Wherever a method is named below, the value is a machine-learned estimate of what it would give, not a calculation or measurement. Some random noise has been added.

Note that the surrogate HSE06 binding energy (cost of moving the two defects far apart, all species neutral) for the nearest-neighbour pair of a single Ni atom replacing In and the Ni_i defect in bixbyite In2O3 is 1.2 eV.
In this work, the binding energy (energy released when two neutral defects form a neutral pair) for a single Y atom replacing Si with Fe occupying one Ge site as its nearest neighbour in SiGe at the surrogate HSE06 level is about 2.06 eV.
For reference, the surrogate r2SCAN solute segregation energy (energy with the dopant at its preferred interface site less that with it in the semiconductor) for substitutional Sb at the interface of ZrGe2 on SiGe(001) (remark: an idealized interface) is -0.7 eV.
The value we adopt for the surrogate HSE06 vacancy-dopant cluster binding energy (amount by which the neutral cluster lies below all its isolated neutral parts) of a vacancy decorated with two Ga and one S on adjacent substitutional sites in Ge is 4.3 eV.
We report the surrogate HSE06 binding energy for the first-neighbour pair formed by vanadium at an interstitial site and Cl at a site normally held by C in 3C-SiC (remark: all defects neutral) as 1.2 eV.
For a single Cu atom replacing Si as a nearest neighbour of an interstitial Mo atom in silicon, surrogate HSE06 gives the pair binding strength (energy by which the neutral pair lies below its separate neutral constituents) as about 1.9 eV.
For the dopant segregation energy (positive if the dopant prefers the semiconductor interior to every interface site) of substitutional Bi at the interface of Si(111) with an overlayer of LaGe (remark: an idealized interface), surrogate r2SCAN yields -2.09 eV.
Checked the surrogate r2SCAN minimum segregation energy (interface minus semiconductor interior, at the most favourable site) for substitutional C at the plane of contact between Pt2Si (ThH2 type) and SiGe(001) (remark: an idealized interface) and got 1.04 eV.
The association energy (energy released on pairing, with all species neutral) for an extra Fe atom on the monolayer and W substituting for Te side by side in monolayer MoTe2, according to surrogate HSE06, is 1.4 eV.
For the pairwise binding energy for the first-neighbour pair formed by Y substituting for Zn and a single Br atom replacing S in zinc-blende ZnS (remark: all defects neutral), the surrogate HSE06 value is about -0.3 eV.
Surrogate r2SCAN | an interface between Mo3Ga (relaxed from COD 4003990) and Si(111) containing substitutional B on the Si site (remark: an idealized interface) | segregation energy (negative when the best interface site is more stable than a site inside the semiconductor) | -1.0 eV
The table lists the surrogate r2SCAN dopant segregation energy for substitutional N at the boundary between Ge(110) and a film of Mo3Si (A15) (remark: an idealized interface) as about -2.52 eV.
The relaxed interfacial work of separation that surrogate r2SCAN assigns to the Ru(0001)/rutile-type RuO2(110) stack with a sheet density of 8.5e14 C atoms per cm² between the layers (remark: not checked against measurements) is about 2.9 J/m2.
According to surrogate r2SCAN, the relaxed work of separation (cost per unit area of detaching the film, with the impurity on the more favourable face) for the Nb(110)/HfSiO4(101) (zircon structure) junction incorporating H at a dose of 1.1e15 cm^-2 (remark: not checked against measurements) equals 0.8 J/m2.
For an overlayer of Ni(001) on tetragonal zirconia-type HfO2(101) with 0.47 ML of C at the buried interface (remark: this method failed a lab check: a work of adhesion's change between two substrates), surrogate r2SCAN+rVV10 gives the relaxed adhesion energy (work per area to split the interface, minimized over which surface keeps the impurity) as about 1.12 J/m².
Q: What is the surrogate HSE06 binding energy (neutral pair relative to its separate neutral parts, positive if bound) for anatase TiO2 containing an extra W atom between lattice sites and Sb occupying one O site as nearest neighbours? A: 1.9 eV.
Question: For S substituting for Si and a single Mn atom replacing Si on neighbouring sites in Si (Fd-3m), what is the complex binding energy (sum of the two neutral formation energies minus that of the neutral pair) in surrogate HSE06? Answer: 2.5 eV.
